# Neural-network predictions for possibly hypothetical materials

ML-HSE06 on a learned potential's paths run on NiAg₂Ba₂O₂S₂ in I4/mmm, no. 139, interstitial Ag (Agᵢ) diffusion, ion charge: 1, path: the easiest finished: E_m = 0.01 eV
ML-HSE06 on a learned potential's paths run on SrAl2C2 in P-3m1, Sr migration by the vacancy mechanism, path: the easiest finished: E_m = 1.07 eV
ML-HSE06 on a learned potential's paths run on CaAs₂O₆ in C222, no. 21, Ca vacancy (V(Ca)) diffusion, ion charge: 2, path: the easiest finished: E_m = 1.87 eV
ML-HSE06 on a learned potential's paths run on ScTmO₃ in Pnma, no. 62, Tm vacancy (V(Tm)) diffusion, ion charge: 3, path: the easiest finished: E_m = 3.26 eV